Task: estimate the ML-DFT (r2SCAN) result for orthorhombic Mg2RhPt5(2 1 0) surface [Pbam, no. 55].
Answer: E_vac − EF 4.76 eV

Task: estimate the ML-DFT (r2SCAN) result for tetragonal Sr2LaTe3(1 1 2) surface [I4/mmm, no. 139].
Answer: E_vac − EF 2.46 eV